SrCa₂Al₄C₂O₁₃ (Pnma, orthorhombic), migration of the oxygen vacancy, ion charge: -2, path: the easiest | ML-HSE06 on a learned potential's paths | migration energy barrier 0.71 eV
ordered Cd₀.₇₅Mg₀.₂₅S (I4̄2m, tetragonal), diffusion of interstitial magnesium, ion charge: 2, path: the easiest | ML-HSE06 on a learned potential's paths | migration energy barrier 1.11 eV
Ga₃YO₆ (Ia3̄, cubic), diffusion of interstitial gallium, ion charge: 3, path: the easiest | ML-r2SCAN on a learned potential's paths | migration energy barrier 1.02 eV
LaCe2Ni9 (R-3m), Ni migration by the vacancy mechanism, path: the easiest | ML-r2SCAN on a learned potential's paths | migration energy barrier 1.15 eV
CdSe (cadmium selenide) (P6₃mc, hexagonal), migration of the cadmium vacancy, ion charge: 2, path: the easiest | ML-r2SCAN+rVV10 on a learned potential's paths | migration energy barrier 0.79 eV
Hf2Th15SnB6 (R3m), Th migration by the vacancy mechanism, path: the easiest | ML-r2SCAN on a learned potential's paths | migration energy barrier 0.96 eV
LaYSc₆Se₁₂ (Imma, orthorhombic), diffusion of interstitial selenium, path: the easiest | ML-r2SCAN+rVV10 on a learned potential's paths | migration energy barrier 0.49 eV
SrV3NSe4 (Cmc21), N migration by the interstitial mechanism, path: the easiest | ML-r2SCAN on a learned potential's paths | migration energy barrier 0.89 eV